Surrogate-model predictions for materials that may not exist (not first-principles results).

At the ML-r2SCAN+rVV10 with HSE06 band edges level, Pt3Sn(111)/monolayer PtS2 (remark: this method failed a lab check) shows an n-type Schottky barrier of 1.05 eV.

According to ML-r2SCAN, amorphous Sn70Zr22Si8 oxide (remark: a learned potential made the glass) has a static k value of 15.1.

According to ML-r2SCAN, the ZrO2/ZrAl interface, with 2 O/nm² at the interface (remark: a learned potential made the glass; this method failed a lab check) has an effective work function of 3.69 eV.

According to an ML model of the study of adsorption in HSE06+D4 (starting from r2SCAN's structures), the (0001) facet of rhombohedral K3N2 [R-3m] has a ΔE_ads of F (HSE06-D4) of -1.87 eV.

According to ML-HSE06, triclinic CaHgMo2O8 [P-1] has an estimated band gap Eg of 3.82 eV.

At the ML-r2SCAN with hybrid band edges level, Hf0.6Tb0.4O1.54N0.17 on top of Ge (remark: a learned potential made the glass; this method failed a lab check; 4f levels left out) shows a conduction band offset (CBO, Hf0.6Tb0.4O1.54N0.17 relative to Ge) of 2.47 eV.

According to ML-r2SCAN+rVV10, a-Si0.73Sr0.24Al0.03O0.521N0.816 (remark: a learned potential made the glass) has an E_form of -1.90 eV per atom.

At the ML-r2SCAN+rVV10 level, the TaN-terminated Ta2N(11−21)/Pd(111) interface (remark: this method failed a lab check) shows a W_sep of 4.59 J/m2.